A fitted model's guesses for real and hypothetical materials

* Cs2ZrSb2 (Ibam), Ca on Cs's site, in the growth that favours it most: ML-r2SCAN with HSE06 band edges (remark: further charges may be stable) E$_{form}$ (E$_F$ at midgap) 0.84 eV
* As1 Ba1 La1 O5 Zr2 (#129): ML-HSE06 hybrid DFT predicted energy band gap 1.37 eV
* Ni1 O8 Pd1 Se2(0001) slab (#164), from the bulk band edges: ML-r2SCAN+U E$_{vac}$ − E$_{VBM}$ 6.98 eV
* lithium indium oxide (LiInO$_2$) (#166), lithium self-interstitial: ML-r2SCAN with HSE06 band edges (remark: further charges may be stable) (+/0) thermodynamic transition level above the valence band edge 3.80 eV